hexagonal MoS2(0001) deposited on cubic NdSe(100) by ML-r²SCAN+rVV10 (remark: this method failed a lab check) -> work of separation 0.96 J m-2
CsSrSbCl6 (space group P312) by ML-r²SCAN+rVV10 -> estimated E_gap 3.83 eV
Zr8FeBP6 (space group Pm-3m), (100) surface by ML-RPBE -> Ead of O using RPBE -1.37 eV
bilayer CrTe2 by ML-r²SCAN+rVV10 (remark: this method failed a lab check) -> work of separation 0.509 J m-2
UPbK2Te4 (space group No. 10), (0 0 1) surface by ML-r²SCAN+rVV10 -> specific surface energy 0.38 J m-2
orthorhombic Si2N2O(100)/rhombohedral Al2O3(01-12) heterostructure by ML-r²SCAN+rVV10 with HSE06 band edges -> VBO (Si2N2O − Al2O3) 1.22 eV
amorphous Ta0.8Mg0.2O2.2/GaN insulator-semiconductor interface by ML-r²SCAN with hybrid band edges (remark: a learned potential made the glass; this method failed a lab check) -> conduction-edge offset (barrier for electrons) 1.45 eV
Mg5Se3S2 (space group No. 12), antisite Se on the S sublattice, at the chemical potential limit most favorable to the defect by ML-r²SCAN+rVV10 with HSE06 band edges (remark: further charges may be stable) -> formation energy (EF = Eg/2) -0.04 eV